A dilute Mn solute in Ir (iridium) (Fm-3m) was studied in ML-r2SCAN meta-GGA, where its solution energy E<sub>sol</sub> (elemental solute reference) equals -0.92 eV.
CHfTa (R-3m) was studied in ML-r2SCAN meta-GGA, where its resistivity ρ at 300 K equals 26.3 micro-ohm cm.
The (10-10) face of Au<sub>12</sub>Co<sub>3</sub>In<sub>7</sub>Zn<sub>3</sub> (P6<sub>3</sub>mc) was studied in ML-r2SCAN meta-GGA, where its surface energy per unit area equals 0.82 J m⁻².
Within ML-r2SCAN meta-GGA, a V<sub>P</sub>[0] center in Cd<sub>2</sub>NdP<sub>2</sub> (P-3m1) (P-rich limit) is found to have an E<sub>f</sub> of 2.27 eV.